Estimated by a model fitted to DFT

I4/mcm Pt3Ge(112) on Pnma SrRuO3(100) by ML-r2SCAN+rVV10 -> work of separation W_sep 2.59 J m⁻²
cubic Mo₃Ge(111)/cubic AcH₂(111) by ML-r2SCAN+rVV10 -> work of separation W_sep 2.68 J m⁻²
hexagonal Zr(0001)/rhombohedral In₆WO₁₂(0001) by ML-r2SCAN+rVV10 (remark: this method failed a lab check: work of separation) -> work of separation W_sep 4.14 J m⁻²
tetragonal Nb₃B₂(100)/tetragonal TiAl₃(112) by ML-r2SCAN+rVV10 -> work of separation W_sep 3.91 J m⁻²
tetragonal TaO₂(110)/cubic LaSn₃(111) by ML-r2SCAN+rVV10 -> work of separation W_sep 1.2 J m⁻²
spinel MgIn₂S₄(100)/cubic Cu₃TaS₄(100) by ML-r2SCAN+rVV10 -> work of separation W_sep 0.6 J m⁻²
fcc Pt(110)/hexagonal Sr(10-11) by ML-r2SCAN+rVV10 -> work of separation W_sep 3.56 J m⁻²
cubic Ni₃Ge(111)/orthorhombic Hf₃AlN(010) by ML-r2SCAN+rVV10 -> work of separation W_sep 4.41 J m⁻²
tetragonal CuGaSe₂(101)/trigonal Ho₂O₂Se(0001) by ML-r2SCAN+rVV10 -> work of separation W_sep 0.4 J m⁻²
D022 NbGa₃(001)/cubic ScSb(100) by ML-r2SCAN+rVV10 -> work of separation W_sep 1.55 J m⁻²
β-PbF₂(111)/rock-salt KF(100) by ML-r2SCAN+rVV10 -> work of separation W_sep 0.43 J m⁻²
hexagonal MoTe₂(0001)/cubic BAs(110) by ML-r2SCAN+rVV10 -> work of separation W_sep 0.3 J m⁻²
orthorhombic PbZrO₃(011)/orthorhombic Sr₃P₄(010) by ML-r2SCAN+rVV10 -> work of separation W_sep 0.91 J m⁻²
fcc Cu(100)/rock-salt SrPo(100) by ML-r2SCAN+rVV10 (remark: this method failed a lab check: work of separation) -> work of separation W_sep 1.13 J m⁻²
CsCl-type PrCd(110)/palmierite-type Ba₃P₂O₈(0001) by ML-r2SCAN+rVV10 (remark: this method failed a lab check: work of separation) -> work of separation W_sep 0.47 J m⁻²
D022 NbGa₃(001)/tetragonal Cu₂CdGeSe₄(001) by ML-r2SCAN+rVV10 (remark: this method failed a lab check: work of separation) -> work of separation W_sep 1.26 J m⁻²
cubic HfRu(111)/L12 ScRh₃(110) by ML-r2SCAN+rVV10 -> work of separation W_sep 5.06 J m⁻²
tetragonal Ni₃P(110)/fcc Pd(111) by ML-r2SCAN+rVV10 -> work of separation W_sep 3.21 J m⁻²
orthorhombic Fe₃Al₂Si₄(001)/cubic MgAu(100) by ML-r2SCAN+rVV10 -> work of separation W_sep 2.53 J m⁻²
orthorhombic Co₂Si(100)/orthorhombic Mo₂C(101) by ML-r2SCAN+rVV10 -> work of separation W_sep 5.25 J m⁻²
Fm-3m TaC(100) on Pm-3m ThRh3(100) by ML-r2SCAN+rVV10 -> work of separation W_sep 4 J m⁻²
Fm-3m Th(111) on Im-3m Nb(100) by ML-r2SCAN+rVV10 -> work of separation W_sep 3.25 J m⁻²
β-Ta₂N(10-10)/cubic MgPd(110) by ML-r2SCAN+rVV10 -> work of separation W_sep 2.8 J m⁻²
cubic ZrC(100)/C49 ZrSi₂(001) by ML-r2SCAN+rVV10 -> work of separation W_sep 2.31 J m⁻²
fcc Au(111)/γ′-Cu₃Al(001) by ML-r2SCAN+rVV10 -> work of separation W_sep 2.69 J m⁻²
tetragonal Nb₅Ge₃(110)/cubic LuPd(110) by ML-r2SCAN+rVV10 -> work of separation W_sep 2.83 J m⁻²
tetragonal FePd(101)/cubic LaRu₂(100) by ML-r2SCAN+rVV10 -> work of separation W_sep 3.12 J m⁻²
Fm-3m Rh(110) on Pnma HfSi(110) by ML-r2SCAN+rVV10 -> work of separation W_sep 5.41 J m⁻²
cubic ThN(100)/hexagonal Ta₅N₆(0001) by ML-r2SCAN+rVV10 -> work of separation W_sep 2.19 J m⁻²
Cd(0001) coating on Zr-terminated aluminium diboride-type ZrB₂(0001) by ML-r2SCAN+rVV10 (remark: this method has passed no lab check, and failed one on pairs that react) -> work of separation W_sep 2.79 J m⁻²
I-42d ZnSnP2(110) on F-43m ZnSe(110) by ML-r2SCAN+rVV10 -> work of separation W_sep 1.44 J m⁻²
P-42m AgIn5Se8(001) on I4/mmm Ba3In2O6(001) by ML-r2SCAN+rVV10 -> work of separation W_sep 0.45 J m⁻²